# A fitted model's guesses (not calculations)

Crystal; Space group; Method; Constringence
KIn2NpCl6; R3, #146; ML-r2SCAN+rVV10 shifted to the HSE06 gap; 28.1
Lu3O4Br; Cmcm; ML-r2SCAN+U shifted to the HSE06 gap; 44.0
CaBeTe2O8; Cmce; ML-r2SCAN shifted to the HSE06 gap; 28.7
Sr4GeO6; R-3c, #167; ML-r2SCAN shifted to the HSE06 gap; 40.0
NiRe2F6; P-31m, #162; ML-r2SCAN+rVV10 shifted to the HSE06 gap; 11.5
Si3H16N6O2S3; C2/c; ML-r2SCAN+rVV10 shifted to the HSE06 gap; 35.4
FrAs4O6At; P6/mmm, #191; ML-r2SCAN+rVV10 shifted to the HSE06 gap; 16.7
Tl7Cd3Br13; I4/mcm, #140; ML-r2SCAN+rVV10 shifted to the HSE06 gap; 15.7
C13H19NO2; Pnma, #62; ML-r2SCAN+rVV10 shifted to the HSE06 gap; 33.4
LiAgMnBr4; Imma, #74; ML-r2SCAN+rVV10 shifted to the HSE06 gap; 27.4
Y2Sn(OH)8; P2_1/c, #14; ML-r2SCAN shifted to the HSE06 gap; 56.9
RbLi2SnF8; P2/m, #10; ML-r2SCAN shifted to the HSE06 gap; 40.7
Na3UF7; Cm; ML-r2SCAN+U shifted to the HSE06 gap; 70
C15H14CuIN6O2; P-1; ML-r2SCAN+rVV10 shifted to the HSE06 gap; 12.6
RbLa3Mn2O9; P-3m1, #164; ML-r2SCAN+U shifted to the HSE06 gap; 15.5
Li2Mn5PO3F13; P2_1/m, #11; ML-r2SCAN+U shifted to the HSE06 gap; 50.2